Using the Mg-Ru compound Mg2Ru? Its ML-estimated Debye temperature is 325 K. Using the Dy-Cd compound DyCd? Its ML-estimated Debye temperature is 212 K. Using CoB2? Its ML-estimated Debye temperature is 840 K. Using the Ce-In-Cu compound CeIn4Cu? Its ML-estimated Debye temperature is 236 K. Using SiPd4Ir? Its ML-estimated Debye temperature is 303 K. Using the Y-Ir-Pd compound Y3Ir0.75Pd0.25? Its ML-estimated Debye temperature is 210 K. Using NbIr2C2? Its ML-estimated Debye temperature is 289 K. Using YbNi4Au? Its ML-estimated Debye temperature is 248 K.